Estimates for ideal, clean interfaces

compound & theory & remark & work of separation [J m-2] \\
\hline
R-3m Bi3Se4(0001) on P63/mmc Ti(0001) & ML-r2SCAN+rVV10 & - & 3.24 \\
LaNi$_2$(100) [Fd$\bar{3}$m] covered by IrO$_2$(110) [P4$_2$/mnm] & ML-r2SCAN+rVV10 & - & 3.84 \\
Ba$_5$Ta$_4$O$_{15}$(0001) [P$\bar{3}$m1] covered by V(100) [Im$\bar{3}$m] & ML-r2SCAN+rVV10 & this method failed a lab check: work of separation & 1.37 \\
YPO$_4$(110) [I4$_1$/amd] covered by Th(110) [Fm$\bar{3}$m] & ML-r2SCAN+rVV10 & this method failed a lab check: work of separation & 1.05 \\
I4/mmm In(101) on P6/mmm LaZn5(11-21) & ML-r2SCAN+rVV10 & - & 1.68 \\
Dy(0001) [P6$_3$/mmc] covered by PdGa(111) [P2$_1$3] & ML-r2SCAN+rVV10 & - & 3.51 \\
ZnTe(110) [F$\bar{4}$3m] covered by TaSe$_3$(10$\bar{1}$) [P2$_1$/m] & ML-r2SCAN+rVV10 & this method failed a lab check: work of separation & 0.18 \\
CsAu(100) [Pm$\bar{3}$m] covered by CdSe(100) [F$\bar{4}$3m] & ML-r2SCAN+rVV10 & - & 1.24 \\
LaAlO$_3$(110) [Pm$\bar{3}$m] covered by ZrB$_{12}$(110) [Fm$\bar{3}$m] & ML-r2SCAN+rVV10 & this method failed a lab check: work of separation & 2.22 \\
NiTe$_2$(0001) [P$\bar{3}$m1] covered by TbHg(110) [Pm$\bar{3}$m] & ML-r2SCAN+rVV10 & - & 1.78 \\
HfB$_2$(11$\bar{2}$0) [P6/mmm] covered by PaAs$_2$(001) [P4/nmm] & ML-r2SCAN+rVV10 & - & 2.15 \\
SrTiO$_3$(110) [Pm$\bar{3}$m] covered by HfW$_2$(100) [Fd$\bar{3}$m] & ML-r2SCAN+rVV10 & this method failed a lab check: work of separation & 2.32 \\
KCl(100) [Fm$\bar{3}$m] covered by Mo$_3$Al$_2$C(100) [P4$_1$32] & ML-r2SCAN+rVV10 & this method failed a lab check: work of separation & 0.54 \\
P63mc AlN(10-10) on P-3m1 Nd2O3(01-11) & ML-r2SCAN+rVV10 & - & 2.02 \\
Ni(100) [Fm$\bar{3}$m] covered by AuSn(0001) [P6$_3$/mmc] & ML-r2SCAN+rVV10 & - & 3.04 \\
BeSe(110) [F$\bar{4}$3m] covered by Nb$_3$Al$_2$C(110) [P4$_1$32] & ML-r2SCAN+rVV10 & this method failed a lab check: work of separation & 1.32 \\